# Predictions of a model fitted to DFT for possibly hypothetical materials (not first-principles results)

We ran an ML model of the study of a defect (r2SCAN, against HSE06's band edges, with one trapped carrier's self-interaction removed) on the point defect Sb_i in cubic Al1 In3 P4 (space group P-43m, no. 215) (remark: further charges may be stable) and found that its defect's formation energy in mid-gap, under the growth that favours it is 3.94 eV.